Rough figures, taken from calculations and perturbed at random.

For reference, the approximate HSE segregation energy from bulk Ge for interfacial Li_i in Si0.5Ge0.5/Ge(001) (1.55×10¹⁴/cm²) (remark: the alloy is an ordered stand-in) is about 0.0 eV.
Applied to In incorporated on Al or Ga sites at the Al0.25Ga0.75As/GaAs(001) heterojunction interface (0.78×10¹⁴/cm²), approximate r²SCAN gives the impurity segregation energy (interface minus bulk GaAs) as about -0.12 eV.
The approximate r²SCAN value of the impurity segregation energy (interface minus bulk Si0.75Ge0.25) for Bi_Ge or Bi_Si at the interface between Si and the Si0.75Ge0.25(001) substrate (0.83×10¹⁴/cm²) (remark: the alloy is an ordered stand-in) is about 0.05 eV.
As for Se_Ge or Se_Si at the interface between Si and the Si0.75Ge0.25(001) substrate (1.66×10¹⁴/cm²) (remark: the alloy is an ordered stand-in), the impurity segregation energy (interface minus bulk Si0.75Ge0.25) with approximate r²SCAN comes out at 0.02 eV.
